Compound, Theory, Remark, Conduction-edge offset (insulator relative to the semiconductor) [eV]
GaN with an a-Sc0.8Mg0.2Se1.2N0.13 overlayer, ML-r2SCAN with hybrid band edges, a learned potential made the glass; this method failed a lab check, 0.95